Estimated by a model fitted to DFT

We ran estimated r²SCAN+rVV10 on Sr(111) on MoB(110) (α-MoB structure) (remark: this method has passed no lab check, and failed one on pairs that react) and found that its work of separation is 2.12 J/m².
When Pm-3m MgAu (110) grown on I4/mmm TiAl$_{3}$ (112) is calculated with estimated r²SCAN+rVV10, the work of separation is 2.29 J/m².
We ran estimated r²SCAN+rVV10 on I4/mcm CoSn$_{2}$ (110) grown on P4/nmm SnO (001) (remark: this method failed a lab check: work of separation) and found that its work of separation is 0.52 J/m².
When I4$_{1}$/amd MoB (001) grown on F-43m ZnTe (110) is calculated with estimated r²SCAN+rVV10 (remark: this method failed a lab check: work of separation), the work of separation is 1.08 J/m².
When I4/mmm TiGa3(112) on I41/amd Zr9S2(101) is calculated with estimated r²SCAN+rVV10, the work of separation is 3.16 J/m².
When I4/mmm TiH$_{2}$ (112) grown on R-3m RbSmSe$_{2}$ (10-14) is calculated with estimated r²SCAN+rVV10 (remark: this method failed a lab check: work of separation), the work of separation is 0.95 J/m².
When Cmce LaOS(110) on I4/mmm Bi2O2Te(112) is calculated with estimated r²SCAN+rVV10, the work of separation is 1.7 J/m².
When Cmc21 ZrGeTe4(010) on I-42d CuAlSe2(110) is calculated with estimated r²SCAN+rVV10, the work of separation is 0.33 J/m².
When Rh(111) on NiSi(210) (MnP structure) is calculated with estimated r²SCAN+rVV10 (remark: this method has passed no lab check, and failed one on pairs that react), the work of separation is 4.21 J/m².
We ran estimated r²SCAN+rVV10 on Fd-3m SrPd$_{2}$ (110) grown on P6$_{3}$mc ZnO (11-20) (remark: this method failed a lab check: work of separation) and found that its work of separation is 1.72 J/m².
When P4/mmm FePt(101) on I4/mcm Ta5Ge3(110) is calculated with estimated r²SCAN+rVV10, the work of separation is 3.95 J/m².
When Fm-3m NiSi$_{2}$ (111) grown on P-6m2 LiPd (0001) is calculated with estimated r²SCAN+rVV10, the work of separation is 3.15 J/m².
We ran estimated r²SCAN+rVV10 on Fm-3m NiSi$_{2}$ (111) grown on P4/mmm FePt (100) and found that its work of separation is 3.73 J/m².
When P4$_{2}$/n Hf$_{3}$Ge (110) grown on P6$_{3}$/mmc Mo$_{2}$GaC (0001) is calculated with estimated r²SCAN+rVV10, the work of separation is 5.25 J/m².
When Pm-3m NiAl (110) grown on Imma BaPbO$_{3}$ (121) is calculated with estimated r²SCAN+rVV10 (remark: this method failed a lab check: work of separation), the work of separation is 3.16 J/m².
When Cmcm AgCuS (010) grown on Pnma LaYO$_{3}$ (100) is calculated with estimated r²SCAN+rVV10, the work of separation is 0.77 J/m².
We ran estimated r²SCAN+rVV10 on R-3m RbSmO2(10-14) on P63/mmc MnTe(10-12) and found that its work of separation is 0.61 J/m².
We ran estimated r²SCAN+rVV10 on Fm-3m ScSb(100) on Pm-3m HfRu(110) and found that its work of separation is 2.41 J/m².
When Fm-3m VH$_{2}$ (110) grown on Ima2 Ca$_{2}$Ga$_{2}$O$_{5}$ (010) is calculated with estimated r²SCAN+rVV10 (remark: this method failed a lab check: work of separation), the work of separation is 1.77 J/m².
We ran estimated r²SCAN+rVV10 on Fm-3m Ag(110) on P-3m1 Li2CeP2(0001) (remark: this method failed a lab check: work of separation) and found that its work of separation is 1.01 J/m².
We ran estimated r²SCAN+rVV10 on Im-3m W (110) grown on P2$_{1}$/m Bi$_{2}$In$_{4}$S$_{9}$ (100) (remark: this method failed a lab check: work of separation) and found that its work of separation is 1.67 J/m².
When Pnma IrSi (101) grown on P4$_{2}$/mnm CrO$_{2}$ (110) is calculated with estimated r²SCAN+rVV10, the work of separation is 1.93 J/m².
When P6$_{3}$/mmc V$_{2}$AlC (0001) grown on R-3c LaAlO$_{3}$ (11-20) is calculated with estimated r²SCAN+rVV10 (remark: this method failed a lab check: work of separation), the work of separation is 2.13 J/m².
We ran estimated r²SCAN+rVV10 on P4$_{2}$/nmc HfO$_{2}$ (100) grown on Cc Cu$_{2}$SiS$_{3}$ (010) and found that its work of separation is 1.91 J/m².